Estimates from a network trained on simulations for known or invented materials (not simulated directly):

[ML-r2SCAN+rVV10] Eu2TeBr2 in P2/m: average electron effective mass = 0.55 m0